Compound	Method	Result
Fd-3m C(111) on I-42d CaGeN2(101)	ML-r²SCAN+rVV10 with HSE06 band edges	valence band offset (C relative to CaGeN2) -0.09 eV
Ba2HfS4(001)/MnF2(100) junction	ML-r²SCAN+rVV10 with HSE06 band edges	valence band offset (Ba2HfS4 relative to MnF2) 0.85 eV
RuTe2(100)/BeTe(110) junction	ML-r²SCAN+rVV10 with HSE06 band edges	valence band offset (RuTe2 relative to BeTe) -0.41 eV
SnO(001)/GaAs(110) junction	ML-r²SCAN+rVV10 with HSE06 band edges	valence band offset (SnO relative to GaAs) 0.19 eV
AlInN2(100) [wurtzite (11-20)]/Sb2Se3(101) junction	ML-r²SCAN+rVV10 with HSE06 band edges	valence band offset (AlInN2 relative to Sb2Se3) -0.98 eV
MoO3(100)/ZnAs2(010) junction	ML-r²SCAN+rVV10 with HSE06 band edges	valence band offset (MoO3 relative to ZnAs2) -2.76 eV
R-3m KLaTe2(0001) on F-43m SiC(100), fit 2	ML-r²SCAN+rVV10 with HSE06 band edges	valence band offset (KLaTe2 relative to SiC) 1.30 eV
MoO3(100)/CaCrO4(101) junction	ML-r²SCAN+rVV10 with HSE06 band edges	valence band offset (MoO3 relative to CaCrO4) -2.08 eV
XeF2(101)/LuVO4(110) junction, coincidence cell 2	ML-r²SCAN+rVV10 with HSE06 band edges	valence band offset (XeF2 relative to LuVO4) -0.04 eV
Fm-3m Mg2Si(111) on Pna21 ZnGeN2(010)	ML-r²SCAN+rVV10 with HSE06 band edges	valence band offset (Mg2Si relative to ZnGeN2) 1.86 eV
SrBiO3(011)/LaLuO3(001) junction	ML-r²SCAN+rVV10 with HSE06 band edges	valence band offset (SrBiO3 relative to LaLuO3) 0.97 eV
P-3m1 CaMg2N2(0001) on P212121 BaSiO3(001)	ML-r²SCAN+rVV10 with HSE06 band edges	valence band offset (CaMg2N2 relative to BaSiO3) 3.83 eV
ZnO(10-10)/MgCN2(01-12) junction	ML-r²SCAN+rVV10 with HSE06 band edges	valence band offset (ZnO relative to MgCN2) -0.46 eV
ScF3(110)/Sr3V2O8(0001) junction	ML-r²SCAN+rVV10 with HSE06 band edges	valence band offset (ScF3 relative to Sr3V2O8) -3.93 eV
CaF2(111)/BaS(100) junction	ML-r²SCAN+rVV10 with HSE06 band edges	valence band offset (CaF2 relative to BaS) -4.49 eV
CsCl(110)/AgCl(100) junction	ML-r²SCAN+rVV10 with HSE06 band edges	valence band offset (CsCl relative to AgCl) -1.57 eV